ML-r2SCAN+rVV10 gives amorphous Si68Al21Cu11 oxide (remark: a learned potential made the glass) a formation energy of -2.88 eV/atom.
ML-r2SCAN predicts that a (10-14)-oriented OSc3Ti surface (R3m, rhombohedral) has a surface energy of 1.40 J/m².
ML-r2SCAN with HSE06 band edges gives carbon on the phosphorus site in MgP2 (P43212, tetragonal) (growth conditions giving the lowest defect formation energy) (remark: further charges may be stable) a formation energy with Fermi level in mid gap of 2.33 eV.
ML-r2SCAN gives the MgSi/a-Al2O3 interface (remark: a learned potential made the glass) a unrelaxed work of separation of 1.98 J/m².
ML-HSE06 predicts that a-Si0.63Y0.28La0.09O0.98N0.55 (remark: a learned potential made the glass) has a predicted gap with tail states of 4.43 eV.
ML-HSE06 predicts that AgCsKO6PZr (P-1, triclinic) has an electronic permittivity of 2.91.
ML-r2SCAN+rVV10 gives cubic SrO (100) covered by α-Pt2Si (100) (remark: this method failed a lab check) a work of separation of 1.13 J/m².
ML-r2SCAN with HSE06 band edges predicts that ScB12/Si (111) (remark: this method failed a lab check) has an electron barrier of 0.42 eV.
ML-r2SCAN+rVV10 with HSE06 band edges predicts that a hexagonal PdTe (10-10)/monoclinic LaTaO4 (001) Schottky contact (remark: this method failed a lab check) has an electron barrier of 2.38 eV.
ML-r2SCAN+rVV10 gives a-Li2O-Y2O3 (molar ratio 89:11) (remark: a learned potential made the glass) a density of 2.85 g/cm³.
ML-r2SCAN predicts that a-La2O3–TiO2–Al2O3 (52.9 mol% La2O3, 31.9 mol% TiO2, 15.1 mol% Al2O3) (remark: a learned potential made the glass) has a static dielectric constant of 22.2.
ML-r2SCAN gives Mg6Ti2Si6Mo3Au11 (I-43m) a bulk modulus of 127 GPa.
ML-r2SCAN gives a neutral vacant aluminum site in AlFeNi3 (C2/m, monoclinic) (aluminum-rich environment) a formation energy of 2.78 eV.
ML-r2SCAN+rVV10 gives C5H11I2O3Bi (Ia-3, cubic) a hole mass of 1.58 m_e.
ML-r2SCAN gives RhTe8Ti4 (P3m1, trigonal) a shear modulus of 28.1 GPa.
ML-r2SCAN gives C2CaO6 (Pnma, orthorhombic) (calculated at 300 K) an isotopically pure lattice thermal conductivity of 1.88 W/(m K).
ML-r2SCAN with HSE06 band edges predicts that bromine on the oxygen site in HoInO3 (Pnma, orthorhombic) (growth conditions giving the lowest defect formation energy) (remark: further charges may be stable) has a formation energy with Fermi level in mid gap of 2.22 eV.
ML-r2SCAN+rVV10 gives a-S65Ge30Ga5 (remark: a learned potential made the glass) a formation energy of -0.32 eV/atom.
ML-r2SCAN+rVV10 gives BrCl2LiPb (Cmcm, orthorhombic) a predicted band gap of 3.90 eV.
ML-r2SCAN predicts that a neutral Rb vacancy in Rb2LiCuH4 (Fddd) (Rb-rich) has a formation energy of 1.94 eV.
ML-r2SCAN+rVV10 gives a-B67H13Si20 (ρ = 2.339 g/cm³) (remark: a learned potential made the glass) a Young's modulus of 214 GPa.
ML-r2SCAN+D3 gives a-Se45Si30Ge15Te10 (remark: a learned potential made the glass) a formation energy of -0.20 eV/atom.
ML-r2SCAN+U and HSE06 predicts that B2FeRa2Te6 (P-1, triclinic) has an electronic permittivity of 7.03.
ML-r2SCAN+rVV10 predicts that AlThY (R-3m, rhombohedral) has a formation energy of -0.24 eV per atom.
ML-r2SCAN+rVV10, quasi-harmonic to first order gives O8S16Sr9V6 (Cmc21, orthorhombic) a mean linear thermal expansion at 300 K by r2SCAN of 13.1 10⁻⁶/K.
ML-r2SCAN+D4 gives a (100)-oriented BiS3Sb surface (Pnma, orthorhombic) an ionization potential of 5.75 eV.
ML-r2SCAN+rVV10 with HSE06 band edges predicts that I4/mcm CuAl2(110) on Pnnm FeSe2(001) (remark: this method failed a lab check) has an electron barrier of 1.10 eV.
ML-r2SCAN gives La2O5Os (I4/m, tetragonal) a hole mass of 6.2 m_e.
ML-r2SCAN predicts that CaMg2/GaSb (100) has an interface energy of -0.99 J/m².
ML-r2SCAN+rVV10 gives CsLaSe3Zn (C2, monoclinic) (calculated at 300 K) an isotopically pure lattice thermal conductivity of 0.93 W/(m K).
ML-RPBE gives a (11-21)-oriented GdInRh surface (P-62m, hexagonal) an adsorption energy of H by RPBE of -0.35 eV.
ML-r2SCAN with HSE06 band edges predicts that Ti2Ga/β-Ga2O3 (001) (remark: this method failed a lab check) has an electron barrier of -0.02 eV.